Estimates for ideal, clean interfaces

film of CuS2(100) on HoS(100) | surrogate r2SCAN+rVV10 | work of separation 1.6 J/m²
film of WO3(001) on Cs2ZrCl6(100) | surrogate r2SCAN+rVV10 | work of separation 0.1 J/m²
film of Bi2Al4O9(100) on K2Te(110) | surrogate r2SCAN+rVV10 | work of separation 0.8 J/m²
film of TaP(001) on ScNi2(111) | surrogate r2SCAN+rVV10 | work of separation 4.8 J/m²
film of ScAl3(100) on V3Sb(110) | surrogate r2SCAN+rVV10 | work of separation 4.4 J/m²
film of MoSi2(110) on WSi2(001) | surrogate r2SCAN+rVV10 | work of separation 3.2 J/m²
Pnma TiB(001) on Fm-3m MgO(100) | surrogate r2SCAN+rVV10 (remark: this method failed a lab check: work of separation) | work of separation 2.2 J/m²
film of MoO3(100) on Si(111) | surrogate r2SCAN+rVV10 | work of separation 2 J/m²